Machine-learning estimates, not calculations

The complex formed by Li in an interstitial position and an O vacancy in anatase TiO2 (I41/amd, No. 141) was studied in ML-estimated HSE06, where its binding energy (EF at midgap, isolated defects minus complex) equals -0.13 eV. Within ML-estimated HSE06, the complex formed by an O self-interstitial and Na in an interstitial position in monoclinic Ga2O3 is found to have a binding energy (neutral pair from neutral constituents, isolated defects minus complex) of 1.51 eV. Within surrogate HSE06, the complex formed by Cl in an interstitial position and a F substitutional on N in h-BN (P63/mmc, No. 194) is found to have a binding energy (F_N^× + Cl_i^• → (F_N-Cl_i)^•, isolated defects minus complex) of 3.99 eV. The complex formed by a Ti substitutional on Al and a Ga substitutional on Al in theta-Al2O3 (C2/m, No. 12) was studied in ML-estimated HSE06, where its binding energy (Ga_Al^× + Ti_Al^× → (Ga_Al-Ti_Al)^×, isolated defects minus complex) equals 0 eV. The complex formed by an In substitutional on La and a Cl substitutional on O in A-type La2O3 was studied in ML-HSE06, where its binding energy (Cl_O^••• + In_La^× → (Cl_O-In_La)^•••, isolated defects minus complex) equals 0.86 eV. The complex formed by Na in an interstitial position and Mn in an interstitial position in diamond cubic Si was studied in ML-HSE06, where its binding energy (Mn_i^× + Na_i^• → (Mn_i-Na_i)^•, isolated defects minus complex) equals 0.26 eV. Within ML-HSE06, the complex formed by F in an interstitial position and a N substitutional on O in α-quartz GeO2 (P3121, No. 152) is found to have a binding energy (EF at midgap, isolated defects minus complex) of 1.16 eV. The complex formed by a Cu vacancy and a Mn substitutional on Cu in cuprite (Cu2O) was studied in estimated HSE06, where its binding energy (EF at the VBM, isolated defects minus complex) equals 0.98 eV. The complex formed by a W substitutional on Zr and a Si substitutional on O in m-ZrO2 was studied in surrogate HSE06, where its binding energy (Si_O′′ + W_Zr^• → (Si_O-W_Zr)′, isolated defects minus complex) equals 1.89 eV. The complex formed by a S substitutional on C and a Na substitutional on C in 4H-SiC was studied in ML-predicted HSE06, where its binding energy (Na_C′′ + S_C^•• → (Na_C-S_C)^×, isolated defects minus complex) equals 1.92 eV. Sc on Si's site next to Zn on Si's site in α-quartz SiO2 (P3221) was studied in ML-HSE06, where its binding energy (Sc_Si′ + Zn_Si′′ → (Sc_Si-Zn_Si)′′′, isolated defects minus complex) equals -1.89 eV. Within ML-HSE06, the complex formed by a Sr substitutional on Ga and a Ca substitutional on In in InGaZnO4 (P2/m, No. 10) (atomically ordered alloy) is found to have a binding energy (Ca_In^× + Sr_Ga^× → (Ca_In-Sr_Ga)^×, isolated defects minus complex) of 0.46 eV. The complex formed by a Si self-interstitial and an In substitutional on Si in beta-Si3N4 was studied in ML-estimated HSE06, where its binding energy (EF at midgap, isolated defects minus complex) equals 1.44 eV. Within ML-estimated HSE06, the complex formed by a Ta substitutional on In and a Ga substitutional on In in c-In2O3 is found to have a binding energy (Fermi level at the host's own trapped hole's level, isolated defects minus complex) of -0.01 eV. The complex formed by a Ga vacancy and a Se substitutional on As in zinc-blende GaAs was studied in estimated HSE06, where its binding energy (Se_As^• + V_Ga′′ → (Se_As-V_Ga)′, isolated defects minus complex) equals 1.17 eV. Within surrogate HSE06, the complex formed by a Zn substitutional on Zr and an As substitutional on O in HfZrO4 (Pc, No. 7) (atomically ordered alloy) is found to have a binding energy (As_O^••••••• + Zn_Zr′ → (As_O-Zn_Zr)^••••••, isolated defects minus complex) of 3.33 eV.